# Predictions of a model fitted to DFT (not first-principles results)

Formula & Space group & Method & Remark & Result \\
\hline
Os(0001) deposited on PdCoO2(01−11) & - & ML-r²SCAN+rVV10 & this method failed a lab check & work of separation 2.79 J/m² \\
glassy germanium-antimony-tellurium (4 at.% Ge, 53 at.% Sb and 43 at.% Te) & - & ML-HSE06 & a learned potential made the glass & predicted E_gap (excl. tail states) 1.14 eV \\
Fm-3m Co2FeAl(100) deposited on I4/mmm SrO2(001) & - & ML-r²SCAN+rVV10 & this method failed a lab check & work of separation 4.67 J/m² \\
C18H20Br2N4O6 & P-1 & ML-r²SCAN+rVV10 & - & enthalpy of formation -0.27 eV/atom \\